Estimates for ideal, clean interfaces

With ML-predicted r²SCAN+rVV10, we obtain for the tetragonal SnO2(100)/cubic CeO2(111) interface a work of separation of 1.5 J m⁻².
With ML-predicted r²SCAN+rVV10, we obtain for the zinc-blende ZnTe(110)/monoclinic BaBiO3(010) interface a work of separation of 0.85 J m⁻².
Calculations on P42/mnm Ti2N(210) on I4/mmm TiAl3(101) with ML-predicted r²SCAN+rVV10 yield a work of separation of 3.15 J m⁻².
With ML-predicted r²SCAN+rVV10, we obtain for I4mm BaSrTi2O6(110) [perovskite (100)] on I-42d ZnGeP2(100) a work of separation of 1.14 J m⁻².
Calculations on Pt(001) on top of SrVO3(110) with ML-predicted r²SCAN+rVV10 (remark: this method has passed no lab check, and failed one on pairs that react) yield a work of separation of 1.47 J m⁻².
Calculations on Fd-3m LiZn(111) on P4mm PbTiO3(100) with ML-predicted r²SCAN+rVV10 (remark: this method failed a lab check: work of separation) yield a work of separation of 1.61 J m⁻².
Calculations on the tetragonal CoPt(100)/tetragonal BaNb7O9(001) interface with ML-predicted r²SCAN+rVV10 yield a work of separation of 1.84 J m⁻².
Calculations on the orthorhombic ScSi(111)/tetragonal NbAs(103) interface with ML-predicted r²SCAN+rVV10 yield a work of separation of 1.92 J m⁻².
Calculations on I4/mmm Tb2O2Te(101) on I-42d CaGeN2(110) with ML-predicted r²SCAN+rVV10 yield a work of separation of 1.39 J m⁻².
Calculations on the cubic CsBr(110)/orthorhombic GeS(100) interface with ML-predicted r²SCAN+rVV10 yield a work of separation of 0.29 J m⁻².
With ML-predicted r²SCAN+rVV10, we obtain for I4/mmm Y2BiO2(001) on Fm-3m LaMg3(100) a work of separation of 2.24 J m⁻².
Calculations on the tetragonal MnF2(100)/B1 NaI(100) interface with ML-predicted r²SCAN+rVV10 yield a work of separation of 0.27 J m⁻².
Calculations on the β-Ta2N(11-2-1)/hexagonal Ti2InN(0001) interface with ML-predicted r²SCAN+rVV10 yield a work of separation of 4.79 J m⁻².
Calculations on the wolframite-type NiWO4(120)/hexagonal Al5C3N(0001) interface with ML-predicted r²SCAN+rVV10 yield a work of separation of 1.29 J m⁻².
Calculations on the orthorhombic IrSi(101)/rhombohedral Bi4Se3(0001) interface with ML-predicted r²SCAN+rVV10 yield a work of separation of 0.97 J m⁻².
Calculations on the cubic Ir(110)/orthorhombic Pd2B(110) interface with ML-predicted r²SCAN+rVV10 yield a work of separation of 3.85 J m⁻².